Formula; Space group; Case; Functional; Surface energy [J/m²]
Hf2ZnAl5; Pbam; (211) surface; ML-r2SCAN meta-GGA; 1.52